Machine-learning estimates, not calculations

{"formula": "m-LaVO4(010) with a hexagonal Nb2AlC(0001) overlayer", "xc": "ML-r2SCAN+rVV10", "remark": "this method failed a lab check: work of separation", "W_sep [J m⁻²]": 2.1}
{"formula": "α-CaF2(110) with a cubic Yb(110) overlayer", "xc": "ML-r2SCAN+rVV10", "remark": "this method failed a lab check: work of separation", "W_sep [J m⁻²]": 1.23}